rhombohedral IrTe6Br3 in R-3c, #167, Se-for-Br substitution by ML-r2SCAN+rVV10 with HSE06 band edges (remark: further charges may be stable) → charge-state transition level (0/-1) referenced to the VBM 0.5 eV